## amorphous tungsten zinc oxide (Zn/(W+Zn) = 0.43)
ML-r2SCAN results
remark: a learned potential made the glass
DC dielectric constant: 11.0

## amorphous silicon titanium boron oxide (Ti/(Si+Ti+B) = 0.26, B/(Si+Ti+B) = 0.06)
ML-r2SCAN results
remark: a learned potential made the glass
DC dielectric constant: 5.69

## amorphous Se-In-Ge-Sb (32 at.% In, 7 at.% Ge and 6 at.% Sb, balance Se)
ML-r2SCAN results
remark: a learned potential made the glass
DC dielectric constant: 21.9

## amorphous Zr37P36La27 oxide
ML-r2SCAN results
remark: a learned potential made the glass
DC dielectric constant: 15.0

## amorphous tellurium aluminum titanium oxide (Al/(Te+Al+Ti) = 0.35, Ti/(Te+Al+Ti) = 0.05)
ML-r2SCAN results
remark: a learned potential made the glass
DC dielectric constant: 14.2

## amorphous Si-Sn-O (cation ratio Si:Sn = 69:31)
ML-r2SCAN results
remark: a learned potential made the glass
DC dielectric constant: 5.98

## amorphous Si-Ti-Hf-O (cation ratio Si:Ti:Hf = 59:22:19)
ML-r2SCAN results
remark: a learned potential made the glass
DC dielectric constant: 7.7

## amorphous Si79B13Mg8 oxynitride with 55% N
ML-r2SCAN results
remark: a learned potential made the glass
DC dielectric constant: 6.64

## amorphous LuHfSiON (19.6 at.% Lu, 16.2 at.% Hf, 1.9 at.% Si, 56.1 at.% O and 6.2 at.% N)
ML-r2SCAN results
remark: a learned potential made the glass
DC dielectric constant: 17.3

## amorphous hafnium silicon niobium oxide (Si/(Hf+Si+Nb) = 0.38, Nb/(Hf+Si+Nb) = 0.11)
ML-r2SCAN results
remark: a learned potential made the glass
DC dielectric constant: 11.3

## amorphous S-Sb-Ge (38 at.% Sb and 7 at.% Ge, balance S)
ML-r2SCAN results
remark: a learned potential made the glass
DC dielectric constant: 17.6

## amorphous AlSiON (35.9 at.% Al, 10.7 at.% Si, 9.6 at.% O and 43.8 at.% N)
ML-r2SCAN results
remark: a learned potential made the glass
DC dielectric constant: 9.9

## amorphous LaBMgON (43.2 at.% La, 3.4 at.% B, 1.4 at.% Mg, 13.5 at.% O and 38.5 at.% N)
ML-r2SCAN results
remark: a learned potential made the glass
DC dielectric constant: 28.1

## amorphous Cr57B43 oxide
ML-r2SCAN results
remark: a learned potential made the glass
DC dielectric constant: 8.4

## amorphous strontium hafnium tin oxide (Hf/(Sr+Hf+Sn) = 0.33, Sn/(Sr+Hf+Sn) = 0.11)
ML-r2SCAN results
remark: a learned potential made the glass
DC dielectric constant: 14.3

## amorphous Zn45In30Te25 oxide
ML-r2SCAN results
remark: a learned potential made the glass
DC dielectric constant: 15.6